Surrogate-model predictions

ZnO (zinc(II) oxide), defect pair of the Cu interstitial and the Fe interstitial
functional: ML-hybrid DFT (HSE06)
binding energy of the complex (positive = bound) for neutral defects: 0.27 eV

diamond-cubic Ge [Fd-3m], Te on Ge's site next to interstitial C
functional: ML-hybrid DFT (HSE06)
remark: shallow levels aren't counted
(1+/0) thermodynamic transition level above the valence band edge: 0.47 eV

monoclinic ZrO2 [P21/c], La on Zr's site next to Mo on Zr's site
functional: ML-hybrid DFT (HSE06)
binding energy of the complex (positive = bound) for (La_Zr-Mo_Zr)[1−] from La_Zr[1−] + Mo_Zr[0]: 0.15 eV

monoclinic InGaZnO₄ (indium gallium zinc oxide) [P2/m], defect pair of a Cd-for-Ga substitution and an O-site vacancy, alloy with ordered site occupancy
functional: estimated hybrid DFT (HSE06)
remark: shallow levels aren't counted
(1+/1−) thermodynamic transition level above the valence band edge: 2.71 eV

cubic zinc(II) sulfide, defect pair of a P-for-S substitution and a P-for-Zn substitution
functional: ML-predicted hybrid DFT (HSE06)
binding energy of the complex (positive = bound) for (P_S-P_Zn)[2+] from P_S[1+] + P_Zn[1+]: 0.64 eV

zinc-blende GaAs [F-43m], Fe on Ga's site next to Zn on Ga's site
functional: ML-estimated hybrid DFT (HSE06)
binding energy of the complex (positive = bound) for (Fe_Ga-Zn_Ga)[0] from Fe_Ga[0] + Zn_Ga[1−] + h⁺: 0.17 eV

hafnon (hafnium orthosilicate), defect pair of a Mn-for-Si substitution and the Co interstitial
functional: ML-hybrid DFT (HSE06)
remark: shallow levels aren't counted
(3+/2+) thermodynamic transition level above the valence band edge: 0.8 eV

Si (elemental silicon), defect pair of a substitutional Pt dopant and the N interstitial
functional: surrogate hybrid DFT (HSE06)
remark: shallow levels aren't counted
(1+/0) thermodynamic transition level below the conduction band edge: 0.8 eV

cubic CaF₂ (calcium difluoride) [Fm3̄m], interstitial Ta (Taᵢ) diffusion, fluorite-type, charge state +3
functional: ML-estimated hybrid DFT (HSE06)
migration barrier: 2.43 eV

β-Ga2O3 [C2/m], Zn on Ga's site next to interstitial F
functional: ML-estimated hybrid DFT (HSE06)
remark: shallow levels aren't counted
(1−/2−) thermodynamic transition level above the valence band edge: 1.9 eV

cubic Sc₂O₃ (scandium(III) oxide) [Ia3̄], diffusion of the Fe_Sc-V_Sc complex, bixbyite, charge state -2
functional: ML-estimated hybrid DFT (HSE06)
migration barrier: 2.44 eV

tetragonal germanium oxide, defect pair of a Nb-for-Ge substitution and the C interstitial
functional: surrogate hybrid DFT (HSE06)
binding energy of the complex (positive = bound) for Fermi energy at the valence band edge: -1.21 eV